SrIn₄O₇? ML-estimated volume per atom is 13.06 Å³.

Cd₁₁Bi₂? ML-estimated volume per atom is 22.9 Å³.